Learned estimates of DFT results (not calculations).

[ML-r²SCAN+rVV10] a-Si-Na-Ti-O (cation ratio Si:Na:Ti = 67:19:14) (remark: a learned potential made the glass): dens. = 2.44 g cm⁻³